Approximate values: calculated results with some random noise added.

For Ti migration by the vacancy mechanism in Nb (Im-3m, bcc, on Nb's site, paired with a vacancy of Nb), approximate r2SCAN gives the vacancy formation energy as about 2.75 eV.
The approximate HSE06 result for the Eb (Fermi level at the valence band maximum, > 0 is attractive) of a substitutional boron impurity neighboring cobalt at an interstitial site in Si is about 0.36 eV.
The short answer is that the approximate HSE06 Eb (Fermi level at the conduction band minimum, > 0 is attractive) for yttrium at the hafnium position neighboring an oxygen vacancy in HfO₂ (No. 29) is -0.25 eV.
For the 2D heterostructure MoSi₂N₄/ZrSeS (remark: this method failed a lab check: barrier for holes), the valence-band offset (ZrSeS minus MoSi₂N₄) expected from approximate r2SCAN+rVV10 with HSE06 band edges is -0.78 eV.
For diffusion of interstitial iron in InGaAs₂ (No. 115, ordered zinc-blende, q = +1, unpaired electrons: 3) (remark: The search reached its limit of time before it had tried every likely hop, so a lower path is likelier than usual), approximate r2SCAN gives the migration energy for two-dimensional diffusion in the (0 0 1) plane as about 0.4 eV.
Approximate r2SCAN | N substituting for Ge or Si at the interface of Ge grown on Si₀.₂₅Ge₀.₇₅(001) (1.59×10¹⁴ cm⁻²) (remark: another sort of site lies lower; the alloy is an ordered stand-in) | dopant energy in bulk Ge relative to bulk Si₀.₂₅Ge₀.₇₅ | 0.1 eV
As for calcium at the zirconium position neighboring nitrogen at the oxygen position in monoclinic ZrO₂ (remark: Ca_Zr–N_O(+5) may not be converged), the (5+/3+) transition level above the valence band with approximate HSE06 comes out at -0.04 eV.
Checked the approximate HSE06+SOC valence-band offset (AlAs minus Al₀.₀₆₂₅Ga₀.₉₃₇₅As₀.₈₁₂₅Sb₀.₁₈₇₅) for the aluminum arsenide/Al₀.₀₆₂₅Ga₀.₉₃₇₅As₀.₈₁₂₅Sb₀.₁₈₇₅ heterojunction, strained to GaAs₀.₇₅Sb₀.₂₅ (001) and got about -0.6 eV.
Our approximate HSE06 estimate of the relative solute energy in bulk Si₀.₇₅Ge₀.₂₅ (solute in bulk Si taken as zero) for the Si₀.₇₅Ge₀.₂₅/Si(001) heterojunction with Te on an interfacial Ge or Si site (1.69×10¹⁴ cm⁻²) (remark: the alloy is an ordered stand-in) is about -0.03 eV.
